Surrogate-model predictions for materials that may not exist (not simulated directly)

When NbS6Sn2 (space group C2/m) is calculated with ML-r²SCAN+rVV10, the ρλ along the worst axis is 254 ×10⁻¹⁶ Ω m².
When N2TeZr4 (space group R-3m) is calculated with ML-r²SCAN, the ρλ along the worst axis is 44.7 ×10⁻¹⁶ Ω m².
When Pd5ZnMg2 (space group Pbam) is calculated with ML-r²SCAN, the ρλ along the worst axis is 20.2 ×10⁻¹⁶ Ω m².
We ran ML-r²SCAN on CCo2In2Sr2 (space group C2/m) and found that its ρλ along the worst axis is 64 ×10⁻¹⁶ Ω m².